Estimates for ideal, clean interfaces

| formula | functional | remark | ideal work of separation [J/m^2] |
|---|---|---|---|
| Ca(110)/Zr5Te4(110) | ML-r²SCAN+rVV10 | - | 1.08 |
| Fm-3m Rh(111) on I4/mcm V5Si3(100) | ML-r²SCAN+rVV10 | - | 5.58 |
| CdCN2(01-12)/Ag4SiO4(111) | ML-r²SCAN+rVV10 | - | 0.85 |
| Pmn21 WTe2(001) on P-3m1 TiSe2(0001) | ML-r²SCAN+rVV10 | - | 0.36 |
| NbGe2(0001)/ScAl3(100) | ML-r²SCAN+rVV10 | - | 2.81 |
| TaP(101)/hexagonal NbN(10-10) | ML-r²SCAN+rVV10 | - | 1.85 |
| KTbS2(0001)/K2SnCl6(100) | ML-r²SCAN+rVV10 | - | 0.5 |
| SrF2(110)/Cu3TaTe4(110) | ML-r²SCAN+rVV10 | - | 0.47 |
| Na(110)/TiC(110) interface | ML-r²SCAN+rVV10 | this method has passed no lab check, and failed one on pairs that react | 1.48 |
| Pt2Si(100)/IrP3(110) | ML-r²SCAN+rVV10 | this method failed a lab check: work of separation | 2.31 |
| Ge4As2Te7(0001)/SiO2(001) (P41212) | ML-r²SCAN+rVV10 | - | 0.65 |
| TaB2(10-11)/Sb2Te(0001) | ML-r²SCAN+rVV10 | - | 0.88 |